Predictions of a model fitted to DFT for materials that may not exist.

Compound  Theory  Remark  Young's modulus E [GPa]
melt-quenched amorphous AlNbLaOx (Al:Nb:La = 36:33:31)  ML-r2SCAN+rVV10  a learned potential made the glass  92